{"formula": "bcc tantalum", "case": "dilute Ag solute", "xc": "ML-r²SCAN", "enthalpy of solution from the pure element [eV]": 1.00}